Task: estimate the ML-r2SCAN with HSE06 band edges result for Hf on Ga2AsSb(001) (remark: this method failed a lab check).
Answer: φ_Bn 0.01 eV

Task: estimate the ML-r2SCAN result for the (10-11) facet of Rh2Ni7Y3 (R-3m).
Answer: surface energy σ 1.86 J m-2